ML-r2SCAN+rVV10 gives the (103) surface of Ag1 Ge1 In1 Se4 (No. 82) an E_surf of 0.58 J m-2.
ML-r2SCAN with hybrid band edges gives a film of a-Zr0.6Sr0.4O1.6 on GaN (remark: a learned potential made the glass; this method failed a lab check) a conduction band discontinuity (Zr0.6Sr0.4O1.6 relative to GaN) of 1.77 eV.
ML-DFT-r2SCAN predicts that the (011) surface of Ba1 Hf1 O6 W2 (No. 38) has an E_vac − E_VBM of 3.13 eV.
ML-r2SCAN+rVV10 gives C4H4O4Se2 (No. 14) an estimated E_gap of 2.69 eV.
an ML model of the study of adsorption in HSE06 (starting from r2SCAN's structures) gives the (110) surface of Cu5 Pm3 (No. 63) a nitrogen adsorption energy calculated with the HSE06 hybrid functional of -1.24 eV.
ML-DFT-r2SCAN gives BaMg2Se7 (P-421m) an isotopically pure average lattice thermal conductivity at 300 K (r2SCAN, BTE) of 0.92 W/m-K.
ML-r2SCAN with HSE06 band edges predicts that N on O's site in Fe3GaO6 (Ia-3) (in the growth that favours it most) (remark: further charges may be stable) has a formation energy ΔEf with the Fermi level at the center of the bandgap of 2.86 eV.
ML-r2SCAN+rVV10 predicts that Cs1 S1 Se1 (No. 2) has an estimated E_gap of 1.43 eV.